According to ML-r2SCAN+rVV10, a hexagonal MoP(10-11)/tetragonal ZrO2(001) stack has a shortest film–substrate distance of 2.0 Å.